Estimates for ideal, clean interfaces

Compound & Theory & Remark & Work of separation [J/m²] \\
\hline
L12 VRh$_{3}$(110)/cubic LuMg(111) & ML-r2SCAN+rVV10 & - & 4.88 \\
tetragonal FePt(001)/tetragonal CuInS$_{2}$(110) & ML-r2SCAN+rVV10 & this method failed a lab check: work of separation & 2.31 \\
tetragonal Si$_{3}$Ge(112) [diamond structure (110)]/orthorhombic CaZrO$_{3}$(100) & ML-r2SCAN+rVV10 & - & 1.95 \\
C2/c Cu6Sn5(100) on F-43m TiPtGe(110) & ML-r2SCAN+rVV10 & this method failed a lab check: work of separation & 2.53 \\
I4/mcm W5Si3(110) on Cmcm TiSi2(010) & ML-r2SCAN+rVV10 & - & 4.11 \\
rhombohedral KSmS$_{2}$(0001)/cubic C(111) & ML-r2SCAN+rVV10 & - & 0.66 \\
fcc Co(111)/fcc Ni(100) & ML-r2SCAN+rVV10 & - & 4.37 \\
orthorhombic Al$_{2}$TiO$_{5}$(010)/cubic SrCl$_{2}$(110) & ML-r2SCAN+rVV10 & - & 0.65 \\
orthorhombic Sr$_{3}$Sn$_{2}$O$_{7}$(100)/cubic ZnGa$_{2}$O$_{4}$(100) & ML-r2SCAN+rVV10 & - & 1.7 \\
Ti3B4(001) [Immm]/RbLaS2(10-14) [R-3m] stack & ML-r2SCAN+rVV10 & this method failed a lab check: work of separation & 0.93 \\
hexagonal WC(11$\bar{2}$0)/hexagonal NbSi$_{2}$(0001) & ML-r2SCAN+rVV10 & - & 4.35 \\
rhombohedral Ni$_{3}$Se$_{2}$(10$\bar{1}$1)/orthorhombic Sr$_{2}$PdO$_{3}$(001) & ML-r2SCAN+rVV10 & this method failed a lab check: work of separation & 0.51 \\
Pmmn TaNi3(001) on P41212 SiO2(101) & ML-r2SCAN+rVV10 & this method failed a lab check: work of separation & 2.46 \\
Sr(001) coating on VN(001) & ML-r2SCAN+rVV10 & this method has passed no lab check, and failed one on pairs that react & 1.22 \\
Pm-3m YbPd(111) on Im-3m Na(110) & ML-r2SCAN+rVV10 & - & 1.1 \\
tetragonal TiSb$_{2}$(110)/cubic Si(110) & ML-r2SCAN+rVV10 & this method failed a lab check: work of separation & 1.98 \\
C49 ZrSi$_{2}$(001)/chalcopyrite AgAlTe$_{2}$(110) & ML-r2SCAN+rVV10 & this method failed a lab check: work of separation & 0.97 \\
P-421c Pd4Se(001) on Fm-3m Pd(110) & ML-r2SCAN+rVV10 & - & 3.43 \\
orthorhombic ScSi(010)/C40 TaGe$_{2}$(10$\bar{1}$1) & ML-r2SCAN+rVV10 & - & 2.26 \\
P63/mmc Be(0001) on Fm-3m TaN(100) & ML-r2SCAN+rVV10 & - & 2.63 \\
Y(0001) coating on MgF$_{2}$(101) & ML-r2SCAN+rVV10 & this method failed a lab check: a work of adhesion's change between two substrates & 0.9 \\
tetragonal SrTiN$_{2}$(001)/chalcopyrite MgGeP$_{2}$(100) & ML-r2SCAN+rVV10 & - & 0.96 \\
R-3m Cs2O(0001) on Fm-3m SrCl2(111) & ML-r2SCAN+rVV10 & - & 0.19 \\
trigonal BaMg$_{2}$Sb$_{2}$(0001)/cubic AlAs(111)A & ML-r2SCAN+rVV10 & - & 1.02 \\
Fm-3m PbTe(111) on P63mc BeO(0001)B & ML-r2SCAN+rVV10 & - & 0.55 \\
cubic HoTe(100)/cubic BaZrO$_{3}$(110) & ML-r2SCAN+rVV10 & this method failed a lab check: work of separation & 1 \\
tetragonal SnO$_{2}$(100)/tetragonal Pb$_{2}$ZrTiO$_{6}$(100) [perovskite (110)] & ML-r2SCAN+rVV10 & - & 2.51 \\
kagome CoSn(0001)/cubic YB$_{6}$(111) & ML-r2SCAN+rVV10 & - & 2.73 \\
P6/mmm YSi2(11-20) on I-42d CaGeN2(110) & ML-r2SCAN+rVV10 & this method failed a lab check: work of separation & 1.65 \\
cubic BaNbO$_{3}$(111)/InSe(0001) [P6$_{3}$/mmc] & ML-r2SCAN+rVV10 & this method failed a lab check: work of separation & 0.99 \\
hexagonal Be(0001)/cubic ScPd$_{3}$(100) & ML-r2SCAN+rVV10 & - & 3.89 \\
orthorhombic PtGe(001)/orthorhombic SrSnO$_{3}$(010) & ML-r2SCAN+rVV10 & this method failed a lab check: work of separation & 1.6 \\